Estimated by a model fitted to DFT

Nb5Se4(110) (I4/m) deposited on Ta2C(0001) (P-3m1) by ML-estimated r2SCAN+rVV10 → W_sep 2.62 J/m2
Ca2Ge(001) (Pnma) deposited on InTaO4(010) (P2/c) by ML-estimated r2SCAN+rVV10 → W_sep 1.75 J/m2